ML estimates for real and hypothetical materials.

Crystal; Space group; Theory; Largest atomic moment [μB]
NaRaTaReO6; Cm; ML-DFT (PBEsol); 0.94
Fe2W3O12; R-3; ML-r²SCAN+U; 4.0
Cs3Cr2Sb3O12; P1; ML-HSE06 hybrid DFT; 2.44
MnV2O7; P2_1; ML-r²SCAN+U; 2.51
Cu3CoO4; Fmmm; ML-r²SCAN+U; 2.56
Mg2MnO4; P4122; ML-r²SCANh; 2.64
YTi4CdCu3H10; P-3m1; ML-r²SCAN+rVV10; 0.381
Ni5SiO8; F-43m; ML-r²SCANh; 1.63